ML-r2SCAN gives RuCo2B3 (No. 194) a reflectance (λ = 550 nm) of 50.9 %.

ML-r2SCAN gives Na2TiU2Se6 (P-1) a magnetisation μ_0M of 0.258 T.

ML-HSE06 gives RuZr3RaBa3F24 (No. 76) a clamped-ion polarisability of 32.4 Å³ per formula unit.

ML-r2SCAN+rVV10 predicts that Sr5OS4 (I4) has a predicted dE_g^dir/d ln V of 2.13 eV.